A fitted model's guesses for known or invented materials (not simulated directly).

ML-r2SCAN meta-GGA run on CdCa11Sr4O16 in #139 finished: ΔEf = -2.99 eV per atom
ML-r2SCAN meta-GGA run on Ti12Co4SiIr4Pd4 in #12 finished: estimated energy gap = 0.00 eV
ML-r²SCAN+rVV10 run on I4/mmm WSi2(001)/Fd-3m LaPt2(111) interface, coincidence cell 4 (remark: this method failed a lab check) finished: work of separation = 3.50 J/m²
ML-PBE0 run on TiSnPbSrO6 in #99 (remark: without LO-TO splitting) finished: highest Γ-point phonon frequency = 797 cm⁻¹
ML-r2SCAN meta-GGA run on tellurium(VI) oxide (TeO3) in #162 finished: bulk elastic modulus = 94 GPa
ML-r²SCAN+rVV10 run on amorphous Sn19.8Zn6.3Al6Ga5.2O62.7 (remark: a learned potential made the glass) finished: mass density = 5.89 g/cm³
ML-r²SCAN+rVV10 with HSE06 band edges run on Fm-3m Na2O(110) on Pbcm TlF(100) finished: Ev(Na2O) - Ev(TlF) = 0.92 eV
ML-r²SCAN+rVV10 run on Pm-3m LaB6(111) on R-3 CaSnO3(0001) (remark: this method failed a lab check) finished: work of separation = 0.67 J/m²
ML-RPBE run on AlAu3Ca3 in #12, (20-1) slab finished: ΔE_ads(OH) at the RPBE level = -1.72 eV
ML-r2SCAN meta-GGA run on amorphous Si20.6Mg19O60.3 (remark: a learned potential made the glass) finished: estimated band gap including tail states = 4.27 eV
ML-r2SCAN meta-GGA run on Sm8AsSe4S3 in #166 finished: ΔEf = -2.19 eV per atom
ML-r²SCAN+U run on ReCo3YSr2O10 in #44 finished: bulk elastic modulus = 144 GPa
ML-r²SCAN+rVV10 run on SnTlK3S4 in #218, calculated at 300 K finished: isotopically pure lattice thermal conductivity = 0.55 W/(m·K)
ML-r²SCAN+rVV10 with HSE06 band edges run on Cmcm SnSe(010) with a P2_1/c Co2Al9(001) overlayer (remark: this method failed a lab check) finished: n-type SBH = 0.08 eV
ML-r2SCAN meta-GGA run on amorphous SiO2/HfO2 gate stack with AcO_x dipole layer (remark: a learned potential made the glass; this method failed a lab check; the HfO2 is largely crystalline) finished: Vth shift = -0.599 V
ML-r2SCAN meta-GGA run on Bi2SrSi2O7F2 in #62, Bi_Si–Si_Bi double antisite, charge: 0 finished: close anti-site pair energy = 2.81 eV
ML-r²SCAN+rVV10 run on Pb4In4ZrO13 in #63, (101) slab finished: ionization potential (IP) = 5.50 eV
ML-HSE06 hybrid DFT run on ZnNa4O3 in #119 finished: estimated energy gap = 2.97 eV
ML-r²SCAN with hybrid band edges run on amorphous Si0.9Er0.1O1.67N0.19 on Ge7Sn (remark: a learned potential made the glass; this method failed a lab check; 4f levels left out) finished: conduction band offset (CBO, Si0.9Er0.1O1.67N0.19 minus Ge7Sn) = 4.26 eV
ML-HSE06 hybrid DFT run on amorphous silicon-antimony-sulfur (9 at.% Si, 33 at.% Sb and 58 at.% S) (remark: a learned potential made the glass) finished: estimated band gap excluding tail states = 2.43 eV
ML-r2SCAN meta-GGA run on Sr2Mn2Zn11Cu4Ge3 in R3m finished: ΔEf = -0.16 eV per atom
ML-DD-RSH-CAM run on TlLiS2 in #33, S vacancy (remark: further charges may be stable) finished: (0/−1) thermodynamic transition level above the valence band edge = 2.57 eV
ML-r²SCAN with HSE06 band edges run on AlSb(001)/YPd3 interface (remark: this method failed a lab check) finished: n-type SBH = 0.90 eV
ML-r2SCAN meta-GGA run on ZrSrLiSbO6 in #216 finished: estimated energy gap = 4.53 eV
ML-r²SCAN+rVV10 run on TiAg4S4 in #121 finished: hole effective mass mh* = 1.35 m0
ML-r²SCAN+rVV10 run on amorphous Si30.2Ca5.8O59.5N4.5 (remark: a learned potential made the glass) finished: Young's modulus E = 75 GPa
ML-r2SCAN meta-GGA run on amorphous cobalt-germanium-boron (86 at.% Co, 7 at.% Ge and 7 at.% B) (remark: a learned potential made the glass) finished: formation energy per atom (E_form) = 0.08 eV per atom
ML-r2SCAN meta-GGA run on VNb5Ta4 in #123 finished: bulk elastic modulus = 176 GPa
ML-r²SCAN+rVV10 run on ordered GeTe0.125Se0.375S0.5 in #217, (110) slab finished: ionization potential (IP) = 5.17 eV
ML-r2SCAN meta-GGA run on largely disordered NiZr/a-ZrO2 (remark: a learned potential made the glass) finished: work of adhesion Wad for rigid separation = 4.23 J/m²
ML-HSE06 hybrid DFT run on gallium orthoniobate (GaNbO4) in #12, F incorporated on the O sublattice (remark: further charges may be stable) finished: (+1/0) thermodynamic transition level above the valence band edge = 4.07 eV
ML-r²SCAN+rVV10 run on Im-3m V(110)/P6_3/mmc Ru(0001) interface (remark: this method failed a lab check) finished: work of separation = 6.28 J/m²